Calculated results with some random noise added

## 2H-Se2W, nitrogen–phosphorus defect pair (N(Se)–P(Se))
approximate hybrid DFT (HSE06) results
ε(0/-1) − E_v: 0.24 eV

## alpha-Al2O3 (R-3c), chlorine–hydrogen defect pair (Cl(O)–H(i))
approximate hybrid DFT (HSE06) results
remark: a lower state of Cl_O–H_i(+3) may be missing
ε(+3/+2) − E_v: 0.12 eV

## hexagonal BN, carbon substitutional on nitrogen
approximate hybrid DFT (HSE06) results
ε(0/-1) − E_v: 2.53 eV

## sinoite (N2OSi2), phosphorus–phosphorus defect pair (P(Si)–P(Si))
approximate hybrid DFT (HSE06) results
binding energy of the complex (neutral pair from neutral constituents, positive if bound): 3.2 eV